At the ML-r2SCAN meta-GGA level, tetragonal La21UTl7Ir8 in #111 shows a volume per atom of 30.5 Å^3/atom.
According to ML-r2SCAN+rVV10, tetragonal ceric oxide in #136 has a volume per atom of 15.2 Å^3/atom.